Estimated by a model fitted to DFT

| formula | symmetry | system | method | binding energy (positive if they attract) (between neutral defects) [eV] |
|---|---|---|---|---|
| monoclinic HfO2 | P21/c | Fe on Hf's site next to Sr on Hf's site | surrogate hybrid DFT (HSE06) | 0.97 |